ML estimates for possibly hypothetical materials (not simulated directly)

Sr2SbI (R-3m) | ML-r²SCAN+rVV10 | average electron effective mass: 0.40 mₑ
ZrSiS/ML ZrS2 | ML-r²SCAN+rVV10 | energy per unit area to separate the interface into unrelaxed slabs: 0.27 J/m^2
Pd2CuGe2 (P-3m1), (0001) surface | an ML model of the study of adsorption in HSE06 (starting from r²SCAN's structures) | HSE06 adsorption energy of H: 0.07 eV
Fe0.43Mg0.35Zr0.22 glass | ML-r2SCAN (remark: a learned potential made the glass; the modulus is about 15% above a fully relaxed glass's) | Young's modulus E: 72 GPa
tetragonal Gd10AsPN8 (No. 139) | ML-r²SCAN+rVV10 | ω_p: 0.84 eV
Rh3PdSi2 (Pmc21) | ML-r2SCAN | predicted band-gap energy: 0.00 eV
monoclinic Tl4NaCl5 (No. 12) | ML-r²SCAN+rVV10 | average electron effective mass: 0.48 mₑ
amorphous Co0.36H0.64 (2.296 g/cc) | ML-r²SCAN+rVV10 (remark: a learned potential made the glass) | Young's modulus E: 198 GPa
amorphous Mo67Hf33 oxide | ML-r²SCAN+rVV10 (remark: a learned potential made the glass) | Young's modulus E: 56 GPa
Td-MoTe2/ML WSe2 | ML-r²SCAN+rVV10 with HSE06 band edges (remark: this method failed a lab check) | electron Schottky barrier: 1.21 eV
orthorhombic Be3N2 (No. 60) | ML-TASK | predicted band-gap energy: 5.00 eV
double-layer MoZnTeO6 | ML-r²SCAN+rVV10 (remark: this method failed a lab check) | W_sep: 0.539 J/m^2
Bi3Fe/a-HfO2 interface, with 7 O/nm² at the interface | ML-r2SCAN (remark: a learned potential made the glass; this method failed a lab check) | effective work function: 4.97 eV
monoclinic TaSe3(001)/orthorhombic CsS(011) | ML-r²SCAN+rVV10 with HSE06 band edges (remark: this method failed a lab check) | electron Schottky barrier: 2.36 eV
orthorhombic Al4RuY (010) (No. 51) | ML-r2SCAN | γ_surf: 1.55 J/m^2
cubic Ru (No. 223), palladium dissolved at low concentration | ML-r2SCAN | solution energy relative to the elemental solute: 0.52 eV